These notes report only estimates from a machine-learned model of what the named methods would give, not calculations or measurements. Some random noise has been added.

For the Lu₃Si₅/silicon(111) interface with one Na atom in an interstitial position (remark: an idealized interface), the interfacial dopant segregation energy expected from ML-r2SCAN is 0.1 eV.
ML-r2SCAN+rVV10 predicts the relaxed separation energy per unit area for rutile-structured ruthenium dioxide (110) coated with platinum(001), with 0.85 ML of Cl at the boundary (remark: this method has passed no lab check, and failed one on pairs that react) to be 1.4 J/m^2.
Using ML-r2SCAN+rVV10, we find that the relaxed separation work for the cadmium(0001)/B-terminated aluminium diboride-structured niobium diboride (0001) interface with a sheet density of 5.2e14 S atoms per cm² (remark: this method has passed no lab check, and failed one on pairs that react) is about 1.0 J/m^2.
For a system consisting of an extra Sc atom between lattice sites at the interface of yttrium monoselenide (relaxed from COD 1538958) on silicon(001) (remark: an idealized interface), the ML-r2SCAN bulk-to-interface segregation energy is about -1.6 eV.
Note that the ML-HSE06 incremental interstitial binding energy for one Ru atom in an interstitial position bound to a vacancy with one Bi on neighbouring lattice sites in diamond cubic Si (Fd-3m) (remark: all defects neutral) is 2.9 eV.
Result for the Ti_{i}–Co_{Ge} center in diamond-cubic germanium, ML-HSE06 level, binding energy of the complex for neutral pair from neutral constituents (energy cost of separating the pair): 2.6 eV.
The ML-HSE06 value of the pairing energy (neutral pair from neutral constituents, energy cost of separating the pair) for the vacancy-Cr pair (VSr–CrSr) in tetragonal SrTiO3 (I4/mcm, tetragonal) is 3.0 eV.
If you need the segregation energy (dopant energy at the best interface site minus that inside the semiconductor) for Ga substituting for Si sitting between the Sc₃Si₅ film and the silicon(001) surface (remark: an idealized interface), ML-r2SCAN gives -1.3 eV.
Within ML-HSE06, the pairing energy (neutral pair from neutral constituents, energy released on pairing) for C(Ge)-W(Ge) in Ge comes to about 1.54 eV.
